Output of a DFT surrogate for real and hypothetical materials (not simulated directly)

When tetragonal FeCu3Sr4 (No. 139) is calculated with ML-DFT-r2SCAN, the plasma frequency is 3.0 eV. We ran ML-DFT-r2SCAN on Sr8In2B (C2/m) and found that its plasma frequency is 1.5 eV. When rhombohedral TaRu5Si4 (No. 166) is calculated with ML-DFT-r2SCAN, the plasma frequency is 4.2 eV. We ran ML-DFT-r2SCAN on tetragonal Ca3CuAsIrPd (No. 81) and found that its plasma frequency is 3.0 eV. When tetragonal SrPtGa (No. 129) is calculated with ML-r²SCAN+rVV10, the plasma frequency is 4.7 eV. When rhombohedral Ca4Pm9Al3Pt2N5 (No. 146) is calculated with ML-DFT-r2SCAN, the plasma frequency is 1.8 eV. We ran ML-DFT-r2SCAN on rhombohedral Sr4Zn5GaAg6 (No. 166) and found that its plasma frequency is 4.0 eV. We ran ML-r²SCAN, from the Fermi surface on ScZr2Pd (P4/nmm) and found that its mean free-carrier plasma frequency ω_pl is 3.5 eV. We ran ML-DFT-r2SCAN on orthorhombic Ca2O4Sn3 (No. 64) and found that its plasma frequency is 3.0 eV. We ran ML-DFT-r2SCAN on LiSc15C8 (P3m1) and found that its plasma frequency is 1.6 eV. We ran ML-DFT-r2SCAN on hexagonal Mn3ZnC2 (No. 194) and found that its plasma frequency is 3.0 eV. When hexagonal Ca2Pd3Pt3Rh2 (No. 191) is calculated with ML-DFT-r2SCAN, the plasma frequency is 4.4 eV. When tetragonal Zr3Ti32CuW6C37 (No. 121) is calculated with ML-DFT-r2SCAN, the unscreened plasma frequency ω_p from the r²SCAN functional is 2.7 eV. When Li11Ti24N36 (Pmmm) is calculated with ML-DFT-r2SCAN, the plasma frequency is 1.9 eV. We ran ML-r²SCAN+U on K3CaPu2O6 (C2/m) and found that its plasma frequency is 0.3 eV. We ran ML-DFT-r2SCAN on tetragonal Sc5Pb3 (No. 88) and found that its plasma frequency is 1.4 eV. When orthorhombic BaPd5Si3 (No. 63) is calculated with ML-DFT-r2SCAN, the plasma frequency is 3.1 eV. When Th2Pt3AsCa4 (P-4m2) is calculated with ML-DFT-r2SCAN, the plasma frequency is 2.5 eV. We ran ML-DFT-r2SCAN on orthorhombic Cu2Mn (No. 62) and found that its plasma frequency is 5.0 eV. We ran ML-DFT-r2SCAN on Pd8GaCu2 (C2/m) and found that its plasma frequency is 3.9 eV. We ran ML-DFT-r2SCAN on hexagonal EuAl23Co2Ge6Au8 (No. 187) and found that its plasma frequency is 3.4 eV. We ran ML-DFT-r2SCAN on orthorhombic Ca2Au3Al2 (No. 63) and found that its plasma frequency is 3.8 eV. When LaOsSi (P-62m) is calculated with ML-DFT-r2SCAN, the plasma frequency is 2.3 eV. We ran ML-DFT-r2SCAN on tetragonal LaSr2Cu2 (No. 127) and found that its plasma frequency is 2.4 eV.